Estimated by a model fitted to DFT

4H-SiC, diffusion of Si-site Ru via Si vacancies, q=0
functional: ML-r2SCAN
migration barrier: 4.78 eV

Ge, migration of the Co interstitial, q=+2
functional: ML-estimated r2SCAN
migration barrier: 0.37 eV

θ-Al₂O₃, migration of the Cu interstitial, q=0
functional: ML-r2SCAN
migration barrier: 0.09 eV

Rh, diffusion of Rh-site Ag via Rh vacancies
functional: surrogate r2SCAN
migration barrier: 1.86 eV